Machine-learning estimates, not calculations

When diffusion of the S$_{\mathrm{C}}$-Vac$_{\mathrm{C}}$ complex in silicon carbide (P6$_{3}$mc) (4H, neutral) is calculated with estimated r2SCAN, the migration barrier is 3.83 eV.
When diffusion of the As$_{\mathrm{O}}$-Vac$_{\mathrm{O}}$ complex in beryllium oxide (P6$_{3}$mc) (wurtzite, +3 charge state) is calculated with estimated r2SCAN, the migration barrier is 2.82 eV.
When Ta migration by the interstitial mechanism in Si (Fd-3m) (diamond-cubic, charge +2) is calculated with ML-predicted HSE06, the migration barrier is 2.35 eV.
We ran ML-estimated r2SCAN on S diffusing interstitially in cuprous oxide (Pn$\bar{3}$m) (cuprite, neutral) and found that its migration barrier is 0.5 eV.
We ran ML-estimated r2SCAN on diffusion of the Ni$_{\mathrm{N}}$-Vac$_{\mathrm{N}}$ complex in tantalum nitride (P$\bar{6}$m2) (WC-type) and found that its migration barrier is 4.82 eV.
When Sb diffusing interstitially in YAG (Ia$\bar{3}$d) (garnet, +3 charge state) is calculated with ML-predicted r2SCAN, the migration barrier is 1.36 eV.
When diffusion of the Sr$_{\mathrm{Ti}}$-Vac$_{\mathrm{Ti}}$ complex in titanium disilicide (Fddd) (C54) is calculated with ML-predicted r2SCAN, the migration barrier is 3.85 eV.
We ran ML-HSE06 on Sn diffusing interstitially in indium oxide (Ia$\bar{3}$) (bixbyite, neutral) and found that its migration barrier is 1.23 eV.
We ran ML-predicted r2SCAN on diffusion of the B$_{\mathrm{Zr}}$-Vac$_{\mathrm{Zr}}$ complex in zirconia (P2$_{1}$/c) (monoclinic, -5 charge state) and found that its migration barrier is 2.33 eV.
We ran ML-estimated r2SCAN on Re diffusing interstitially in aluminum arsenide (+2 charge state) and found that its migration barrier is 1.6 eV.
We ran ML-r2SCAN on diffusion of the Se$_{\mathrm{N}}$-Vac$_{\mathrm{N}}$ complex in boron nitride (F$\bar{4}$3m) (zinc-blende, +2 charge state) and found that its migration barrier is 6.32 eV.
When Sb diffusing interstitially in yttrium fluoride (Pnma) (orthorhombic, +5 charge state) is calculated with ML-predicted r2SCAN, the migration barrier is 2.55 eV.
When Cu diffusing interstitially in lanthanum oxide (P$\bar{3}$m1) (hexagonal, neutral) is calculated with surrogate r2SCAN, the migration barrier is 0.66 eV.
We ran ML-estimated r2SCAN on F migration by the interstitial mechanism in WSe2 (P63/mmc) (bulk 2H, charge +1) and found that its migration barrier is 1.35 eV.
We ran ML-estimated r2SCAN on diffusion of the Be$_{\mathrm{Rh}}$-Vac$_{\mathrm{Rh}}$ complex in rhodium and found that its migration barrier is 1.24 eV.
We ran estimated r2SCAN on diffusion of the Si$_{\mathrm{O}}$-Vac$_{\mathrm{O}}$ complex in lithium tantalate (R3c) (rhombohedral, neutral) and found that its migration barrier is 2.77 eV.
We ran estimated r2SCAN on Mo diffusing interstitially in zinc telluride (+2 charge state) and found that its migration barrier is 1.03 eV.
When Ru diffusing interstitially in hafnium silicate (I4$_{1}$/amd) (zircon-type, neutral) is calculated with estimated HSE06, the migration barrier is 0.99 eV.
When Cl migration by the vacancy mechanism in ZrSiO4 (I41/amd) (zircon-type, on O's site, paired with a vacancy of O, charge +3) is calculated with estimated r2SCAN, the migration barrier is 2.84 eV.
When P diffusing interstitially in disilicon dinitride oxide (Cmc2$_{1}$) (orthorhombic, +3 charge state) is calculated with surrogate r2SCAN, the migration barrier is 1.47 eV.
When Cr migration by the interstitial mechanism in HfO2 (P21/c) (monoclinic, charge 0) is calculated with ML-estimated HSE06, the migration barrier is 2.61 eV.
When Mo diffusing interstitially in alumina (R$\bar{3}$c) (corundum, +4 charge state) is calculated with ML-predicted HSE06, the migration barrier is 3.77 eV.
We ran estimated r2SCAN on P diffusing interstitially in yttrium oxide (Ia$\bar{3}$) (bixbyite, +5 charge state) and found that its migration barrier is 2.52 eV.
When Al migration by the interstitial mechanism in GeO2 (P42/mnm) (rutile, charge +1) is calculated with ML-estimated HSE06, the migration barrier is 1.14 eV.
We ran estimated r2SCAN on Mo migration by the interstitial mechanism in ZnS (F-43m) (zinc-blende, charge 0) and found that its migration barrier is 1.02 eV.
When W diffusing interstitially in tin monoxide (P4/nmm) (tetragonal, +3 charge state) is calculated with estimated r2SCAN, the migration barrier is 1.27 eV.
When Co diffusing interstitially in calcium fluoride (Fm$\bar{3}$m) (fluorite-type, neutral) is calculated with ML-predicted r2SCAN, the migration barrier is 0.75 eV.
We ran surrogate HSE06 on Lu migration by the vacancy mechanism in Ga2O3 (C2/m) (β-phase, on Ga's site, paired with a vacancy of Ga, charge -3) and found that its migration barrier is 2.12 eV.
We ran surrogate r2SCAN on B diffusing interstitially in aluminum nitride (+1 charge state) and found that its migration barrier is 1.28 eV.
We ran ML-r2SCAN on diffusion of the La$_{\mathrm{C}}$-Vac$_{\mathrm{C}}$ complex in carbon (Fd$\bar{3}$m) (diamond-cubic, +3 charge state) and found that its migration barrier is 8.81 eV.
When Au diffusing interstitially in indium phosphide (+1 charge state) is calculated with surrogate r2SCAN, the migration barrier is 0.67 eV.
When Cu diffusing interstitially in molybdenum disulfide (P6$_{3}$/mmc) (bulk 2H, +2 charge state) is calculated with ML-predicted r2SCAN, the migration barrier is 0.58 eV.